Mg2Al2Te4S [P-3m1], at 300 K / ML-r2SCAN+rVV10 / wavenumber below which vibrational modes carry 50% of the heat current: 45.2 cm-1
CdSb2S4 [P-1] / ML-r2SCAN+rVV10 and r2SCAN / polaron binding energy E_p (holes): 51 meV